Estimates for ideal, clean interfaces

1. Pt2Si(112) with a FePd(101) overlayer: ML-predicted r2SCAN+rVV10 W_sep 3.1 J m⁻²
2. Fm-3m InTe(111) on P63/mmc Ti3SiC2(0001): ML-predicted r2SCAN+rVV10 W_sep 2.8 J m⁻²
3. Nb6C5(11-1) with a Hf(10-10) overlayer: ML-predicted r2SCAN+rVV10 W_sep 5.6 J m⁻²
4. CuZn(110) on TiAl-ended Ti3AlC(001) (antiperovskite structure): ML-predicted r2SCAN+rVV10 (remark: this method has passed no lab check, and failed one on pairs that react) W_sep 2.7 J m⁻²
5. CuAu(101)/C49-structured ZrSi2(001): ML-predicted r2SCAN+rVV10 (remark: this method has passed no lab check, and failed one on pairs that react) W_sep 2.6 J m⁻²
6. cubic C(100) with a Pd4S(001) overlayer: ML-predicted r2SCAN+rVV10 (remark: this method failed a lab check: work of separation) W_sep 3.4 J m⁻²
7. LiPb(11-20) with a Ti4O5(101) overlayer: ML-predicted r2SCAN+rVV10 W_sep 1.7 J m⁻²
8. P-3m1 Sb2Te(0001) on Pm-3m TbMg(100): ML-predicted r2SCAN+rVV10 W_sep 2.5 J m⁻²
9. TeO2(101) with a Ta2Si(112) overlayer: ML-predicted r2SCAN+rVV10 (remark: this method failed a lab check: work of separation) W_sep 3.8 J m⁻²
10. RbTmO2(0001) with a NdTe(100) overlayer: ML-predicted r2SCAN+rVV10 (remark: this method failed a lab check: work of separation) W_sep 0.2 J m⁻²
11. Co2FeAl(100) with an Y2C3(100) overlayer: ML-predicted r2SCAN+rVV10 W_sep 3.5 J m⁻²
12. Al3Sc(111)/FeB-structured TiB(101): ML-predicted r2SCAN+rVV10 (remark: this method has passed no lab check, and failed one on pairs that react) W_sep 3.3 J m⁻²
13. PbS(111) with an IrSi(011) overlayer: ML-predicted r2SCAN+rVV10 (remark: this method failed a lab check: work of separation) W_sep 0.8 J m⁻²
14. Ca3SiO(001) with a Ta(110) overlayer: ML-predicted r2SCAN+rVV10 (remark: this method failed a lab check: work of separation) W_sep 1.2 J m⁻²
15. HfN(100) with a Pt2Si(100) overlayer: ML-predicted r2SCAN+rVV10 W_sep 2.7 J m⁻²
16. Ca2SiO4(110) with a NiGe(011) overlayer: ML-predicted r2SCAN+rVV10 (remark: this method failed a lab check: work of separation) W_sep 0.8 J m⁻²